Learned estimates of DFT results for possibly hypothetical materials

| formula | symmetry | case | functional | remark | charge-state transition level (1+/0) referenced to the VBM [eV] |
|---|---|---|---|---|---|
| tetragonal O2 Sn1 | P4_2/mnm | chlorine substitutional on oxygen (Cl_O) | ML-r²SCAN with HSE06 band edges | further charges may be stable | 2.81 |
| tetragonal Ba3 Sn2 | P4_32_12 | antimony substitutional on tin (Sb_Sn) | ML-r²SCAN with HSE06 band edges | further charges may be stable | 0.66 |